* NaTa0.25Sb0.75O3/KNbO3 on BiAlO3(001): an ML model of a dielectric-dependent hybrid with spin–orbit coupling (remark: this method failed a lab check) Ec(KNbO3) - Ec(NaTa0.25Sb0.75O3) -1.05 eV
* SrSnO3/BaHf0.5Zr0.5O3 interface, coherently strained to (001)-oriented PbZr0.5Hf0.5O3: an ML model of a dielectric-dependent hybrid with spin–orbit coupling (remark: this method failed a lab check) Ec(BaZr0.5Hf0.5O3) - Ec(SrSnO3) 1.75 eV
* β-Al0.5Ga1.5O3/β-Al1.5In0.5O3 on β-Al0.25In0.25Ga1.5O3(001): an ML model of a dielectric-dependent hybrid with spin–orbit coupling (remark: this method failed a lab check) Ec(β-Al1.5In0.5O3) - Ec(β-Al0.5Ga1.5O3) 0.48 eV
* Sr0.5Ba0.5HfO3/KTaO3 interface, coherently strained to (001)-oriented Ba0.5Pb0.5HfO3: an ML model of a dielectric-dependent hybrid with spin–orbit coupling (remark: this method failed a lab check) Ec(KTaO3) - Ec(Ba0.5Sr0.5HfO3) -2.04 eV